Estimated by a model fitted to DFT

Formula, Functional, Remark, W_sep [J/m2]
Pm-3m MgAu(110) on R-3m NaInS2(10-14), estimated r2SCAN+rVV10, this method failed a lab check: work of separation, 0.75
trigonal TiTe₂(0001) deposited on CsCl-type NdCd(100), estimated r2SCAN+rVV10, -, 1.76
tetragonal Nb₅Si₃(110) deposited on cubic MgAg(100), estimated r2SCAN+rVV10, -, 2.59
Cu(111) bonded to Mg-ended MgB₂(0001), estimated r2SCAN+rVV10, "this method has passed no lab check, and failed one on pairs that react", 2.82
tetragonal ZnSnP₂(110) deposited on tetragonal MgSiAs₂(110), estimated r2SCAN+rVV10, -, 1.02
orthorhombic BiInO₃(110) deposited on cubic GaAs(100), estimated r2SCAN+rVV10, -, 0.93
PbFCl-type NdSF(001) deposited on cubic GaSb(100), estimated r2SCAN+rVV10, -, 0.43
tetragonal WB(112) deposited on monoclinic ZrTe₃(001), estimated r2SCAN+rVV10, -, 1.18
fcc Pt(110) deposited on chalcopyrite MgGeP₂(100), estimated r2SCAN+rVV10, this method failed a lab check: work of separation, 3.47
hexagonal Cr₂AlC(0001) deposited on orthorhombic TiGe₂(111), estimated r2SCAN+rVV10, -, 3.88
rhombohedral Bi(0001) deposited on tetragonal V₅Si₃(101), estimated r2SCAN+rVV10, -, 1.76
cubic ZrC(100) deposited on antifluorite Ir₂P(111), estimated r2SCAN+rVV10, -, 3.48
fcc Pt(111) deposited on tetragonal Ta₂B(211), estimated r2SCAN+rVV10, -, 5.56
Cmcm V2B3(010) on Pnma PtSi(100), estimated r2SCAN+rVV10, -, 4.09
γ′-Cu₃Al(100) deposited on cubic Mg₂Ge(111), estimated r2SCAN+rVV10, this method failed a lab check: work of separation, 1.31
F-43m YPtSb(110) on P63/mmc BN(0001), estimated r2SCAN+rVV10, -, 0.38